Learned estimates of DFT results for materials that may not exist:

Q: What does ML-HSE06+SOC give for AlP/Al0.375Ga0.625As on AlAs0.875Sb0.125(001) (remark: this method failed a lab check)?
A: The valence band step from Al₀.₃₇₅Ga₀.₆₂₅As to AlP is -0.65 eV.

Task: estimate the ML-r²SCAN result for rhombohedral CsSbF₆ (R3̄, no. 148).
Answer: bulk modulus 13.9 GPa

Task: estimate the ML-r²SCAN+rVV10 with HSE06 band edges result for Co (0001) on Ga₂O₃ (112̄0) (corundum structure).
Answer: Schottky barrier Φ_n 0.89 eV

Task: estimate the ML-r²SCAN result for TaB on Ge(110).
Answer: γ_int 1.82 J/m^2

Q: What does ML-r²SCAN give for the (10-12) surface of YTaPbB3 (P-3m1)?
A: The electron work function is 3.70 eV.

Task: estimate the ML-r²SCAN+rVV10 result for the Al (111)/YP (100) interface (remark: this method failed a lab check).
Answer: work of separation W_sep 1.16 J/m^2

Task: estimate the ML-r²SCAN+rVV10 result for cubic Mg₂Si₃S₈ (P2₁3, no. 198).
Answer: G-modulus 18.6 GPa

Q: What does ML-r²SCAN+rVV10 give for glassy TaAlSe (atomic ratio Ta:Al:Se = 24:7:69) (remark: a learned potential made the glass)?
A: The elastic modulus is 32.7 GPa.

Q: What does ML-r²SCAN+rVV10 give for amorphous Zr60Hf26Ba14 oxide (remark: a learned potential made the glass)?
A: The mass density (ρ) is 6.37 g/cm3.

Q: What does ML-r²SCAN+D3 give for glassy InSiTe (atomic ratio In:Si:Te = 36:19:45) (remark: a learned potential made the glass)?
A: The predicted electronic gap not counting tail states is 1.23 eV.

Task: estimate the ML-r²SCAN+rVV10 result for the FeCo (110)/InAs (100) interface, coincidence cell 2 (remark: this method failed a lab check).
Answer: work of separation W_sep 2.46 J/m^2

Q: What does ML-r²SCAN give for the (2 1 1) surface plane of cubic CeNb₂In (Fm3̄m, no. 225)?
A: The electron work function is 3.32 eV.

Q: What does ML-r²SCAN+rVV10 give for the TiNiSn (110)/AlInP₂ (100) [zincblende (110)] interface (remark: this method failed a lab check)?
A: The work of separation W_sep is 2.65 J/m^2.

Q: What does ML-HSE06 on a learned potential's paths give for Ag migration by the vacancy mechanism in AgAl3N2Se2 (P-4m2) (charge: 1, path: the easiest)?
A: The migration barrier is 0.32 eV.

Q: What does ML-r²SCAN+rVV10 give for orthorhombic CsRbCuAs (Pmn2₁, no. 31) (temperature: 300)?
A: The direction-averaged phonon thermal conductivity of the isotopically pure crystal at 300 K from the Boltzmann transport equation with r2SCAN is 0.56 W/m-K.

Q: What does ML-r²SCAN+rVV10 give for 2L-ScOCl (remark: this method failed a lab check)?
A: The ideal work of separation is 0.209 J/m^2.